Surrogate-model predictions

body-centered tetragonal protactinium(110)/hexagonal close-packed lutetium(0001)
functional: estimated r2SCAN+rVV10
work of separation: 3.04 J/m^2

Pnma IrGe(101) on I4/mmm Sr4As2O(001)
functional: estimated r2SCAN+rVV10
remark: this method failed a lab check: work of separation
work of separation: 1.24 J/m^2

hexagonal cadmium(10-11)/cubic titanium nitride (100)
functional: estimated r2SCAN+rVV10
work of separation: 0.99 J/m^2

body-centered cubic tantalum(110)/orthorhombic yttrium monosilicide (001)
functional: estimated r2SCAN+rVV10
work of separation: 3.02 J/m^2